Estimates for ideal, clean interfaces

formula & theory & remark & result \\
\hline
wolframite InNbO$_{4}$(010)/cubic C(110) stack & ML-estimated r2SCAN+rVV10 & - & work of separation (WoS) 2.42 J m-2 \\
orthorhombic Ru$_{5}$Si$_{3}$(110)/cubic ZrOS(110) stack & ML-estimated r2SCAN+rVV10 & this method failed a lab check: work of separation & work of separation (WoS) 2.01 J m-2 \\
hexagonal MoC(10-10)/tetragonal KN$_{3}$(112) stack & ML-estimated r2SCAN+rVV10 & this method failed a lab check: work of separation & work of separation (WoS) 0.79 J m-2 \\
Sr(001)/orthorhombic perovskite-structured CaZrO$_{3}$(001) & ML-estimated r2SCAN+rVV10 & this method failed a lab check: a work of adhesion's change between two substrates & interfacial cleavage energy 0.77 J m-2 \\
cubic BaF$_{2}$(110)/δ-ZnCl$_{2}$(010) stack & ML-estimated r2SCAN+rVV10 & - & work of separation (WoS) 0.62 J m-2 \\
hexagonal Dy(0001)/orthorhombic Ta$_{3}$S$_{2}$(010) stack & ML-estimated r2SCAN+rVV10 & - & work of separation (WoS) 2.11 J m-2 \\
P63/mcm Hf5Ge3(10-10) on Pm-3m LaSn3(110) & ML-estimated r2SCAN+rVV10 & - & work of separation (WoS) 2.55 J m-2 \\
skutterudite IrAs$_{3}$(100)/triclinic Nb$_{2}$Se$_{9}$(001) stack & ML-estimated r2SCAN+rVV10 & - & work of separation (WoS) 1.07 J m-2 \\
hexagonal Ru(0001)/rhombohedral Bi(0001) stack & ML-estimated r2SCAN+rVV10 & - & work of separation (WoS) 1.51 J m-2 \\
monoclinic MoO$_{2}$(10-1)/layered LiNbO$_{2}$(0001) stack & ML-estimated r2SCAN+rVV10 & this method failed a lab check: work of separation & work of separation (WoS) 1.32 J m-2 \\
pyrochlore Bi$_{2}$Ru$_{2}$O$_{7}$(100)/tetragonal Fe$_{2}$B(211) stack & ML-estimated r2SCAN+rVV10 & - & work of separation (WoS) 1.57 J m-2 \\
cubic CoSi(100)/hexagonal Tm(0001) stack & ML-estimated r2SCAN+rVV10 & - & work of separation (WoS) 3.96 J m-2 \\
P42/mnm TaO2(100) on Pm-3m LuPd(110) & ML-estimated r2SCAN+rVV10 & - & work of separation (WoS) 1.75 J m-2 \\
fcc Rh(110)/cubic LaMg(110) stack & ML-estimated r2SCAN+rVV10 & - & work of separation (WoS) 4.17 J m-2 \\
orthorhombic YF$_{3}$(010)/monoclinic LuTaO$_{4}$(010) stack & ML-estimated r2SCAN+rVV10 & - & work of separation (WoS) 0.99 J m-2 \\
Fm-3m Li2Se(110) on P4/nmm AgLaOS(102) & ML-estimated r2SCAN+rVV10 & - & work of separation (WoS) 0.76 J m-2 \\